# Estimates from a network trained on simulations for materials that may not exist (not first-principles results)

Compound, Symmetry, Method, V/N [Å³ per atom]
Ni6Cu3Mn2Ti6, I4/mcm, ML-DFT (PBEsol), 12
TaInMg2O6, P2_1/c, ML-HSE06 hybrid DFT, 11